Surrogate-model predictions

[estimated r²SCAN+rVV10] Fm-3m Ag(100) on P6/mmm MgB2(0001): ideal work of separation = 2.63 J/m2
[estimated r²SCAN+rVV10] NbP(101)/Ga3PO7(11-20) junction (remark: this method failed a lab check: work of separation): ideal work of separation = 2.23 J/m2